At the ML-r²SCAN level, NbZn6Au5 [Cmmm] shows a cohesive energy with spin-orbit coupling of 2.9 eV/atom.

According to ML-r²SCAN, TiCo3Zn2 [#65] has a reflectance (550 nm) of 53 %.

According to ML-r2SCAN+rVV10, the Nb3B4 (001) (Immm)/barium bromide (001) (Pnma) interface has a shortest distance across of 2.8 Å.

According to ML-r²SCAN, Cu6AuGa [#187] has an elastic constant (C33) of 262 GPa.